## Hg2CoNpO6 (space group P-1, No. 2)
ML-r2SCAN+U shifted to the HSE06 gap results
optical birefringence (λ → ∞): 0.246

## Mg4SnGe (space group P4/mmm)
ML-r2SCAN shifted to the HSE06 gap with spin–orbit coupling results
optical birefringence (λ → ∞): 0.029